Approximate values: calculated results with some random noise added.

Result for a Si atom occupying a Hf lattice site neighboring a S atom occupying an O lattice site in monoclinic hafnium(IV) oxide (remark: some electrons of S_O–Si_Hf(-2) may be the host's own; a level of S_O–Si_Hf may be missing), approximate PBE0 level, (0/−2) thermodynamic transition level above the valence band edge: about 6.09 eV.
When Hg in Pt at 500 K is treated with approximate DFT-r2SCAN, the segregation energy at the most favourable site is -0.57 eV.
The approximate DFT-HSE06 prediction for the pair binding energy for neutral defects (positive if bound) of a native O interstitial neighboring an In atom occupying a Ga lattice site in monoclinic gallium sesquioxide is -0.09 eV.
Our approximate DFT-HSE06 estimate of the 2D migration barrier in the (0 0 1) plane for V_C-mediated N_C diffusion in 4H-carborundum (q=-1) is about 3.6 eV.
What does approximate r2SCAN+rVV10 give for the W_sep of Pt(001) on ZrO2(001) (baddeleyite structure) (remark: this method failed a lab check: a work of adhesion's change between two substrates)? about 1.62 J m⁻².
Note on a Sb atom occupying a Sn lattice site neighboring a Ga atom occupying a Sn lattice site in tetragonal rutile tin(IV) oxide: (+2/+1) thermodynamic transition level above the valence band edge with approximate DFT-HSE06 is about 0.1 eV.
Approximate DFT-HSE06 | arsenic substituted for germanium or silicon at the interface of Si0.75Ge0.25 grown on Si(001) (impurity sheet density 1.69×10¹⁴ cm⁻²) (remark: the alloy is an ordered stand-in) | interface segregation energy E_seg with respect to bulk Si | about 0.0 eV
The approximate PBE0 number for the (−1/−2) thermodynamic transition level above the valence band edge of N on O's site next to Ti on Hf's site in HfO2 (Pca21) is about 4.78 eV.
Property: pair binding energy for neutral defects (positive if bound); system: a vanadium atom occupying a Si lattice site neighboring a S atom occupying a C lattice site in 4H-carborundum (P63mc); approximate DFT-HSE06 value: 2.64 eV.
For a system consisting of a Cd0.8125Zn0.1875S/MgSe heterostructure, pseudomorphic on InP(001), the approximate HSE06 + SOC band offset CBM(MgSe) − CBM(Zn0.1875Cd0.8125S) is about 1.14 eV.
The table lists the approximate HSE06 + SOC electron injection barrier shift for the B-for-Si substitution at plane 3, site 2 (4-fold coordinated by Si) in a-Ti0.50Si0.50-on-Si contact sample 1 as about 0.40 eV.
The predicted band offset CBM(Ge) − CBM(Cd0.3125Mg0.6875S) for a Mg0.6875Cd0.3125S/Ge heterostructure, pseudomorphic on Ge(110) (remark: this method failed a lab check: barrier for electrons), using approximate HSE06 + SOC, is 0.1 eV.
Here the metastable (0/−1) thermodynamic transition level below the conduction band edge for a F atom occupying an O lattice site in wurtzite beryllium monoxide (P63mc) is given by approximate DFT-HSE06 as 2.5 eV.
For a system consisting of interstitial N next to interstitial N in wurtzite GaN (P63mc), the approximate DFT-HSE06 pair binding energy for N_i⁰ + N_i⁰ → (N_i–N_i)⁰ (positive if bound) is 1.41 eV.
The value we adopt for the approximate DFT-r2SCAN work per unit area to separate the interface without relaxation of crystalline NbC in contact with amorphous HfO2 (remark: a learned potential made the glass) is 1.1 J m⁻².
The table lists the approximate DFT-HSE06 pair binding energy for Sn_Ga⁺¹ + Sn_In⁺¹ → (Sn_Ga–Sn_In)⁺² (positive if bound) for a Sn atom occupying an In lattice site neighboring a Sn atom occupying a Ga lattice site in indium gallium zinc oxide (P2/m, ordered alloy) as -0.40 eV.
